# Estimates from a network trained on simulations for materials that may not exist (not simulated directly)

Compound  Symmetry  Method  Refractive index at 589 nm
AlTeF  Pmc2₁  ML-r2SCAN shifted to the HSE06 gap + spin-orbit coupling  2.4
CdBa₂TeO₆  Fm3̄m  ML-r2SCAN+rVV10 shifted to the HSE06 gap  2.0